Ba2WRe2O12 [P-1]
functional: ML-r2SCAN meta-GGA
electron effective mass: 10 m_e

Bi2NbO5Cl [P-1, No. 2]
functional: ML-r2SCAN meta-GGA
electron effective mass: 0.9 m_e

Sc6Ti2V4O17 [P-1, No. 2]
functional: ML-r2SCAN+U
electron effective mass: 9 m_e

Ac2MgMnO6 [Fm-3m, No. 225]
functional: ML-r2SCAN meta-GGA
electron effective mass: 1.1 m_e

MgNi2F6 [P-31m, No. 162]
functional: ML-r2SCAN+U
electron effective mass: 16 m_e

CsBiMnCl6 [P312]
functional: ML-r2SCAN+rVV10
electron effective mass: 1.4 m_e

Ca3CdAl4O10 [Pca2_1, No. 29]
functional: ML-r2SCAN+U
electron effective mass: 0.5 m_e

ordered Mg0.75Cd0.25O [P-43m, No. 215]
functional: ML-r2SCAN+rVV10
electron effective mass: 0.3 m_e

Na2LiAg3Te3 [P1, No. 1]
functional: ML-r2SCAN meta-GGA
electron effective mass: 0.16 m_e

K4CaMo4O15 [P-3, No. 147]
functional: ML-r2SCAN+U
electron effective mass: 11 m_e

CaRbSe3 [Cmc2_1, No. 36]
functional: ML-r2SCAN+rVV10
electron effective mass: 0.5 m_e

Li3Tm(BO3)2 [P21/c]
functional: ML-r2SCAN meta-GGA
electron effective mass: 0.7 m_e

Na4MgSi2Se6 [C2]
functional: ML-r2SCAN+rVV10
electron effective mass: 0.7 m_e

Rb2BaCdBi2 [Pmc2_1, No. 26]
functional: ML-r2SCAN+rVV10
electron effective mass: 0.09 m_e

LiSe [C2/m, No. 12]
functional: ML-HSE06+SOC
electron effective mass: 0.3 m_e

Ca5MgFe4(CO2)2(CO3)12 [P-1]
functional: ML-r2SCAN+U
electron effective mass: 37 m_e

ordered GeSe1.5S0.5 [Pm, No. 6]
functional: ML-r2SCAN+rVV10
electron effective mass: 0.4 m_e

Rb2SnTeS2 [C2/m, No. 12]
functional: ML-r2SCAN+rVV10
electron effective mass: 0.6 m_e

NaTl2Cr2F10 [P-1, No. 2]
functional: ML-r2SCAN+U
electron effective mass: 4 m_e

Pa(HPO3)2 [P-3m1, No. 164]
functional: ML-r2SCAN+rVV10
electron effective mass: 9 m_e

ordered Fr7Br2.5Cl7.5 [C2/m, No. 12]
functional: ML-r2SCAN+rVV10
electron effective mass: 9 m_e

GeAsSe [Pnna]
functional: ML-r2SCAN+rVV10
electron effective mass: 0.5 m_e

Na3FeTe2O9 [C2/m, No. 12]
functional: ML-r2SCAN+U
electron effective mass: 0.5 m_e

C5H5CoN7O2 [P2_1/c, No. 14]
functional: ML-r2SCAN+rVV10
electron effective mass: 11 m_e